| formula | theory | remark | gravimetric density [g/cm3] |
|---|---|---|---|
| non-crystalline In-Si-O (cation ratio In:Si = 56:44) | ML-r2SCAN+rVV10 | a learned potential made the glass | 4.85 |
| non-crystalline silver-germanium-tellurium (27 at.% Ag, 19 at.% Ge and 54 at.% Te) | ML-r2SCAN+rVV10 | a learned potential made the glass | 6.59 |
| non-crystalline (Ca0.94Sr0.06)O | ML-r2SCAN+rVV10 | a learned potential made the glass | 2.99 |
| non-crystalline Si25.6Al10.5B1.5O48.7N13.7 | ML-r2SCAN+rVV10 | a learned potential made the glass | 2.60 |
| non-crystalline B-Si-Na-Zr-O (cation ratio B:Si:Na:Zr = 36:30:29:5) | ML-r2SCAN+rVV10 | a learned potential made the glass | 2.35 |
| non-crystalline Al-Y-Hf-O (cation ratio Al:Y:Hf = 61:22:17) | ML-r2SCAN+rVV10 | a learned potential made the glass | 4.96 |
| non-crystalline Bi-Hf-Sr-O (cation ratio Bi:Hf:Sr = 56:25:19) | ML-r2SCAN+rVV10 | a learned potential made the glass | 7.86 |
| amorphous Al55Ta35Ga10 oxide | ML-r2SCAN+rVV10 | a learned potential made the glass | 5.51 |
| non-crystalline copper-silicon (52 at.% Cu and 48 at.% Si) | ML-r²SCAN | a learned potential made the glass | 5.63 |
| amorphous Sc74Mo26 oxide | ML-r2SCAN+rVV10 | a learned potential made the glass | 4.53 |
| non-crystalline Si-B-Ta-O (cation ratio Si:B:Ta = 66:19:15) | ML-r2SCAN+rVV10 | a learned potential made the glass | 3.00 |
| amorphous Mo76Hf24 oxide | ML-r2SCAN+rVV10 | a learned potential made the glass | 5.39 |
| amorphous iron-lanthanum-tungsten (73 at.% Fe, 15 at.% La and 12 at.% W) | ML-r²SCAN | a learned potential made the glass | 8.60 |
| non-crystalline Sr/Y-doped ZrO2 (11 cation % Sr and 10 cation % Y) | ML-r2SCAN+rVV10 | a learned potential made the glass | 5.31 |
| amorphous Si38Sb21As5W36 | ML-r2SCAN+rVV10 | a learned potential made the glass | 9.57 |
| non-crystalline Ti/Zn/Ga-doped SnO2 (7 cation % Ti, 7 cation % Zn and 7 cation % Ga) | ML-r2SCAN+rVV10 | a learned potential made the glass | 6.31 |
| non-crystalline Si-Na-P-Ba-O (cation ratio Si:Na:P:Ba = 54:19:20:7) | ML-r2SCAN+rVV10 | a learned potential made the glass | 2.58 |
| non-crystalline gallium-arsenic-selenium (15 at.% Ga, 30 at.% As and 55 at.% Se) | ML-r2SCAN+rVV10 | a learned potential made the glass | 4.56 |
| amorphous Si76La24 oxynitride with 70% N | ML-r2SCAN+rVV10 | a learned potential made the glass | 4.01 |
| amorphous Al90Hf10 oxide | ML-r2SCAN+rVV10 | a learned potential made the glass | 4.03 |
| amorphous As40Te53S7 | ML-r2SCAN+rVV10 | a learned potential made the glass | 5.21 |
| non-crystalline Zn-Si-W-Ge-O (cation ratio Zn:Si:W:Ge = 41:30:24:5) | ML-r2SCAN+rVV10 | a learned potential made the glass | 4.68 |
| amorphous Al63Si12Lu13Ba12 oxide | ML-r2SCAN+rVV10 | a learned potential made the glass | 4.19 |
| non-crystalline Nb-Bi-O (cation ratio Nb:Bi = 72:28) | ML-r2SCAN+rVV10 | a learned potential made the glass | 5.51 |
| amorphous Si58Ti42 oxide | ML-r2SCAN+rVV10 | a learned potential made the glass | 2.73 |
| non-crystalline Si-doped ZnO (13 cation % Si) | ML-r2SCAN+rVV10 | a learned potential made the glass | 5.02 |
| non-crystalline Zn-doped HfO2 (15 cation % Zn) | ML-r2SCAN+rVV10 | a learned potential made the glass | 9.16 |
| non-crystalline Si37.3Ca1.6O31.2N30 | ML-r2SCAN+rVV10 | a learned potential made the glass | 2.72 |
| non-crystalline Si-P-Al-O (cation ratio Si:P:Al = 49:26:25) | ML-r2SCAN+rVV10 | a learned potential made the glass | 2.34 |
| amorphous Ti41Ca59 | ML-r²SCAN | a learned potential made the glass | 2.22 |
| amorphous Ge12Se70Te18 | ML-r2SCAN+rVV10 | a learned potential made the glass | 4.54 |
| non-crystalline ITZO (Zn:In:Sn = 60:36:4) | ML-r2SCAN+rVV10 | a learned potential made the glass | 6.21 |